Surrogate-model predictions

monoclinic ZrO2 (P21/c), interstitial oxygen beside potassium on the zirconium site | estimated HSE06 | binding energy of the complex formed via K_Zr(+1) + O_i(0) → K_Zr–O_i(+1) 1.69 eV
tetragonal SrTiO3 (I4/mcm), Sb_Sr substitution beside a Re atom occupying a Sr site | ML-estimated HSE06 | energy lowering upon pairing, Re_Sr(+3) + Sb_Sr(+1) → Re_Sr–Sb_Sr(+4) 0.29 eV
h-BN, C replacing a N atom paired with substitutional Li on the B sublattice | ML-HSE06 | energy gain upon C_N(0) + Li_B(-1) → C_N–Li_B(-1) 1.2 eV
diamond-cubic Ge (Fd-3m), first-neighbour pair formed by the N_i defect and S at a site normally held by Ge | ML-HSE06 | binding energy at E_F = mid-gap 1.51 eV
c-Si, extra Cr atom between lattice sites directly beside one N atom in an interstitial position | ML-predicted HSE06 | binding energy of the complex formed via Cr_i(+1) + N_i(-1) → Cr_i–N_i(0) 1.89 eV
cuprite Cu2O, Zr on the Cu site next to an extra, interstitial F atom | ML-estimated HSE06 | binding energy (positive if they attract) (between neutral defects) 2.54 eV
β-Ga2O3, Ba_Ga-C_O complex | ML-predicted HSE06 | binding energy with the Fermi level at the host's own trapped hole's level 0.26 eV
wurtzite GaN, complex of a vacancy on the N site and a Be atom at an interstitial site | ML-predicted HSE06 | binding energy, neutral complex from neutral partners 2.69 eV
α-quartz SiO2 (P3221), C at an O site next to a Be interstitial | surrogate HSE06 | binding energy associated with C_O(0) + Be_i(+2) → C_O–Be_i(+2) 0.74 eV
α-Al2O3 (R-3c), Ge on the Al site paired with W in place of one Al atom | estimated HSE06 | binding energy associated with Ge_Al(+1) + W_Al(+3) → Ge_Al–W_Al(+4) -1.42 eV
bulk 2H-WSe2, Mo on W's site next to Zr on W's site | ML-HSE06 | defect-pair binding energy for Mo_W(0) + Zr_W(-2) → Mo_W–Zr_W(-2) -0.15 eV
monoclinic HfO2, complex of bromine in place of one oxygen atom and tin replacing a hafnium atom | ML-predicted HSE06 | neutral-state association energy 1.23 eV
bixbyite In2O3 (Ia-3), Ni replacing an In atom paired with a missing In atom | ML-estimated HSE06 | pair binding energy (Ni_In(0) + v_In(0) → Ni_In–v_In(0)) 0.83 eV
HfZrO4 (Pc), nearest-neighbor pair of a vacant Hf site and Cd substituting for Zr, an ordered alloy | estimated HSE06 | binding energy evaluated at mid-gap -0.85 eV
anatase (TiO2), V_Ti-Co_i pair | ML-HSE06 | binding energy associated with v_Ti(0) + Co_i(+3) → v_Ti–Co_i(+3) 1.35 eV
zinc-blende GaAs, P on Ga's site next to interstitial Mn | ML-HSE06 | pair binding energy (P_Ga(+2) + Mn_i(+1) → P_Ga–Mn_i(+3)) -0.47 eV
zinc-blende AlAs, Ta occupying one Al site and Zr occupying one Al site on neighbouring sites | ML-HSE06 | binding energy for E_F pinned at the valence band's top -0.57 eV
zircon, ZrSiO4, Cu on the Si site paired with a vacancy on the O site | surrogate HSE06 | pair binding energy (Cu_Si(-2) + v_O(0) → Cu_Si–v_O(-2)) 2.33 eV
3C-SiC (F-43m), substitutional Na on the Si site immediately neighbouring a single Ga atom replacing C | ML-estimated HSE06 | binding energy of the complex formed via Ga_C(+1) + Na_Si(0) → Ga_C–Na_Si(+1) 2.89 eV
diamond, Mg_C-Cl_i pair | surrogate HSE06 | complex binding energy with E_F at the conduction band's bottom 1.21 eV
quartz-type GeO2, Sr_Ge-Cl_i complex | ML-estimated HSE06 | binding energy in the neutral charge state 3.38 eV
hexagonal La2O3, nearest-neighbour pair of Nb substituting for La and Be at a site normally held by La | surrogate HSE06 | energy gain upon Be_La(-1) + Nb_La(0) → Be_La–Nb_La(-1) 0.46 eV
CuAu-I ordered InGaAs2, nearest-neighbour pair of a single Li atom replacing In and S substituting for As, an ordered alloy | estimated HSE06 | binding energy (positive if they attract) (Fermi level at mid-gap) 0.95 eV
crystalline InGaZnO4, with Ga and Zn ordered in rows, Si at a site normally held by Zn and the Sr-on-Ga substitution on neighbouring sites | ML-HSE06 | neutral-state association energy 3.15 eV
zinc-blende GaP, Mg substituting for Ga beside a C_P substitution | ML-HSE06 | binding energy associated with C_P(-1) + Mg_Ga(-1) + h⁺ → C_P–Mg_Ga(-1) 0.07 eV
rock-salt MgO, Ga substituting for Mg as a nearest neighbour of the Te-on-O substitution | ML-HSE06 | binding energy (positive if they attract) (between neutral defects) 0.82 eV
beta-Si3N4 (P63/m), Ca_Si-Ge_Si complex | ML-estimated HSE06 | charge-neutral pair binding energy 0.23 eV
2H-AlN, B on Al's site next to interstitial C | ML-HSE06 | binding energy for B_Al(0) + C_i(-1) → B_Al–C_i(-1) 1.63 eV
wurtzite ZnO (P63mc), Mg_Zn-N_O complex | ML-HSE06 | binding energy (positive if they attract) (Mg_Zn(0) + N_O(0) → Mg_Zn–N_O(0)) 0.01 eV
rutile SnO2, Al_Sn substitution next to substitutional Be on the Sn sublattice | ML-HSE06 | energy released by the reaction Al_Sn(-1) + Be_Sn(-2) → Al_Sn–Be_Sn(-3) -0.69 eV
2H-WS2, nearest-neighbour pair of substitutional N on the S site and Sn on the W sublattice | surrogate HSE06 | binding energy (positive if they attract) (between neutral defects) 0.13 eV